These calculated values have been blurred a little, so none is exact.

The approximate HSE06 hybrid DFT number for the acceptor level (0/1−) below Ec of Si on Al's site next to a vacancy of Al in alpha-Al2O3 (R-3c) (remark: Si_Al–v_Al can rearrange into a lower defect) is about 6.36 eV.
The approximate HSE06 hybrid DFT result for the acceptor level (0/1−) below Ec of Sb on Si's site next to interstitial Si in diamond cubic Si (Fd-3m) (remark: the host may rearrange around Sb_Si–Si_i(-1)) is 0.56 eV.
Evaluating the transition level (2+/0) below Ec for Al on the Zn site adjacent to a H interstitial in ZnTe with approximate HSE06 hybrid DFT gives 1.60 eV.
The acceptor level (0/1−) below Ec that approximate HSE06 hybrid DFT assigns to Y on the Ca site adjacent to a vacant Ca site in cubic CaF2 is 7.86 eV.
With the approximate HSE06 hybrid DFT functional, the transition level (4+/3+) below Ec for Ga on the Sn site adjacent to N on the O site in tetragonal rutile SnO2 (remark: Ga_Sn–N_O(+4) may not be converged; Ga_Sn–N_O(+3) has rearranged away from the named sites) works out to 1.62 eV.
The donor level (1+/0) below Ec obtained with approximate HSE06 hybrid DFT for La on the Zr site adjacent to Mg on the Hf site in monoclinic HfZrO4 (Pc, no. 7, alloy with ordered site occupancy) (remark: the host may rearrange around La_Zr–Mg_Hf(+1); the host may rearrange around La_Zr–Mg_Hf(0)) is about 4.87 eV.
In the case of Hf on the Si site adjacent to a Na interstitial in α-quartz SiO2 (P3221, no. 154) (remark: the host may rearrange around Hf_Si–Na_i(-1)), the transition level (1+/1−) below Ec from approximate HSE06 hybrid DFT is 1.47 eV.
For a system consisting of Al on the Si site adjacent to Al on the Si site in zircon (ZrSiO4), the approximate HSE06 hybrid DFT transition level (0/2−) below Ec is 5.1 eV.
Our approximate HSE06 hybrid DFT estimate of the transition level (0/2−) below Ec for Y on the Hf site adjacent to a H interstitial in orthorhombic HfO2 (Pca21, no. 29) is about 2.00 eV.
